Chapter 3 focuses on Nd5As2Br3O9, with an ML-estimated band gap energy of 3.7 electronvolts.
Nominal ML-estimated fundamental band gap of SrNaBSe3: 3.06 electronvolts
Example 2.3. NbCrO$_{2.68}$P$_{0.32}$ (space group Pnma) has an ML-estimated band gap of 0.36 electron volts.
Furthermore, MgMn2Tl2S8 exhibits an ML-estimated energy gap of 1.49 electron-volts.